compound  space group  functional  estimated band gap [eV]
KP3O8  P-3, #147  ML-HSE  7.31
Li2GaH5  I4_1/amd, #141  ML-HSE  4.33
Ba3In4O9  R32  ML-GW (G0W0@r2SCAN)  3.47
Hg2Zn3Se5  P21  ML-HSE  1.29
Mg2IBrF2  P4mm, #99  ML-DD-r2SCANH with spin-orbit coupling  6.27
Se14H16B2FeO4  C2/m, #12  ML-HSE  1.19
KZnSb  I4/mcm, #140  ML-HSE  0.67
RaY2F8  C2/m, #12  an ML model of an optimally tuned hybrid with spin-orbit coupling  11.25
Se10H6Cl3NO2S  P-1  ML-HSE  2.51
Gd2CO  Cmm2  ML-HSE  0.16
Mg4Ir6PtAs6  Im-3m, #229  ML-HSE  0.00
LaCuSe2  P2_1/c, #14  ML-HSE  1.75
nickel metavanadate  Pbcn, #60  ML-HSE  3.05
Hg7Cd8OsTe8S8  P1, #1  ML-HSEsol  0.32
Sn2VF6  P-3m1, #164  ML-HSE  2.09
TlPbLaBr6  P-31c  ML-HSE  4.34